Machine-learning estimates for materials that may not exist

## Ge3ZnCl8 (space group R-3m)
ML-r²SCAN+rVV10 shifted to the HSE06 gap results
real part of the refractive index at 589 nm with the electric field perpendicular to c: 2.2